Estimates, from a fitted model

Columns: ML-estimated static relative permittivity; ML-estimated volume per atom [Å^3]; ML-estimated bulk modulus [GPa]; ML-estimated linear thermal expansion coefficient [ppm/K]
orthorhombic AgLiP₂O₆ [Fdd2, #43] = 7.2, 12.31, 53, 15.9
tetragonal CoIn₂Ta₂O₉ [I4/mmm, #139] = 20.0, 11.95, 187, 7.1
WCrErAgO₈ = 12.9, 12.84, 112, 9.8
Ba2CdO7Si2 [P-421m] = 9.4, 15.24, 92, 9.8
Tl2Ni3H6S3O16 = 7.4, 11.09, 47.4, 17.0
Ce₄Te₈Pd₃O₂₅ = 13.3, 15.75, 49.9, 12.8
CrZn₂NaO₄ = 10.9, 10.61, 134, 11.7
Sn₂K₄Ge₃O₁₂ = 8.5, 14.63, 74, 11.8
V₃Y₂La₃Ba₃S₁₈ = 18.7, 23.3, 52, 14.4
Bi₀.₃₈Y₀.₆₂VO₄ = 21.9, 13.48, 123, 6.3
Cr₂Sr₂S₅ = 14.9, 20.8, 59, 13.4
Ca₁.₈₈Ba₀.₁₂MnGaO₅.₀₅ = 13.9, 12.40, 130, 10.5
Dy₂Mo₃O₁₂ = 9.8, 15.21, 61, 7.5
Ba1.99Sr0.01Ce0.018HoNbO6.036 = 39.8, 15.02, 146, 7.6
ErSmO₃ = 21.0, 14.22, 153, 8.9
YbB₁₀.₈N₁.₂ = 14.0, 8.29, 193, 6.0
Y₀.₈₉In₀.₁₁N = 49.3, 14.38, 161, 9.6
SrHf₀.₁₄Ti₀.₈₆O₃ = 246, 12.09, 166, 9.8
Sr₁.₆Ba₀.₄Bi₂S₃O₂ = 44.0, 23.2, 45.8, 15.9
cubic Ni₄B₆Se₁₃ [I4̄3m, #217] = 11.5, 17.53, 53, 11.7
PbTi0.67Sn0.33O3 = 502, 13.13, 92, 8.5
TiI₂O₇ = 21.4, 14.53, 36.7, 20.3
Ag2CaMnO4 = 13.3, 12.82, 110, 10.3
Cu₂SrP₂O₈ = 7.4, 12.49, 64, 9.2